Estimated by a model fitted to DFT

Within ML-estimated HSE06, substitutional Si on the Te site directly beside one H atom in an interstitial position in sphalerite ZnTe (remark: shallow levels aren't counted) is found to have a E_C − ε(-1/-3) of 0.08 eV.
A nearest-neighbor pair of a Cl_i interstitial and C on the Ge site in diamond-cubic Ge in Fd-3m was studied in surrogate HSE06 (remark: shallow levels aren't counted), where its +1/0 level below the conduction band minimum equals 0.16 eV.
Y replacing a Ga atom beside As at a Ga site in zinc-blende GaAs was studied in ML-HSE06 (remark: shallow levels aren't counted), where its CBM-referenced depth of ε(+1/0) equals 0.6 eV.
The C interstitial adjacent to the Cl-on-Se substitution in bulk 2H-WSe2 was studied in surrogate HSE06 (remark: shallow levels aren't counted), where its transition level below conduction band (0/-1) equals 0.3 eV.
Within ML-estimated HSE06, the Y-on-Hf substitution next to the Ni interstitial in m-HfO2 (remark: shallow levels aren't counted) is found to have a charge transition level (-2/-3) below the conduction band minimum of 0.04 eV.
Within estimated HSE06, the Fe_Al-Fe_i pair in alpha-Al2O3 in R-3c (remark: shallow levels aren't counted) is found to have a -1/-2 transition level relative to the CBM (downward) of 0.61 eV.
La substituting for Si paired with a F interstitial in orthorhombic Si2N2O was studied in ML-estimated HSE06 (remark: shallow levels aren't counted), where its charge transition level (-1/-2) below the conduction band minimum equals 3.81 eV.
Within surrogate HSE06, Mg on the La site paired with substitutional Zr on the La sublattice in hexagonal La2O3 in P-3m1 (remark: shallow levels aren't counted) is found to have a transition level below conduction band (0/-2) of 0.43 eV.
Interstitial Ga next to interstitial H in wurtzite GaN was studied in estimated HSE06 (remark: shallow levels aren't counted), where its charge transition level (+4/+2) below the conduction band minimum equals 2.29 eV.
Within ML-HSE06, the vanadium interstitial paired with the Li interstitial in cubic scandia in Ia-3, cubic (remark: shallow levels aren't counted) is found to have a transition level below conduction band (+4/+3) of 3.53 eV.
Within ML-predicted HSE06, the nearest-neighbour configuration of the C_i defect and a single Na interstitial in rutile TiO2 in P42/mnm (remark: shallow levels aren't counted) is found to have a transition level below conduction band (+1/0) of 0.45 eV.
Within surrogate HSE06, tungsten in place of one indium atom paired with interstitial carbon in bixbyite In2O3 (remark: shallow levels aren't counted) is found to have a depth of the +3/+2 level below the CBM of 0.75 eV.
Within ML-HSE06, a complex of an As_O substitution and interstitial hafnium in hafnon (HfSiO4) (remark: shallow levels aren't counted) is found to have a depth of the +3/+2 level below the CBM of 2.88 eV.
The first-neighbour pair formed by one Cr atom in an interstitial position and the C_S substitutional defect in 2H-MoS2 in P63/mmc was studied in ML-predicted HSE06 (remark: shallow levels aren't counted), where its distance of the +1/0 level below the conduction band equals 1.02 eV.
The nearest-neighbour pair of substitutional Zn on the Ti site and one C atom in place of a host O atom in tetragonal SrTiO3 in I4/mcm was studied in estimated HSE06 (remark: shallow levels aren't counted), where its distance of the +2/-2 level below the conduction band equals 0.54 eV.
Within ML-HSE06, a nearest-neighbor pair of a Sb_W substitution and Ba substituting for W in tungstenite (WS2) in P63/mmc (remark: shallow levels aren't counted) is found to have a depth of the 0/-1 level below the CBM of 1.3 eV.